1L-Bi2Se3/Hf(0001) interface
functional: ML-r2SCAN+rVV10
ideal work of separation (unrelaxed): 5.18 J/m^2

1L-TiS3/Zn(0001) interface
functional: ML-r2SCAN+rVV10
ideal work of separation (unrelaxed): 0.50 J/m^2

1L-ZrSe2/RuAl(110) interface
functional: ML-r2SCAN+rVV10
ideal work of separation (unrelaxed): 1.48 J/m^2

monolayer HfSe2 on Pd(111)
functional: ML-r2SCAN+rVV10
ideal work of separation (unrelaxed): 1.23 J/m^2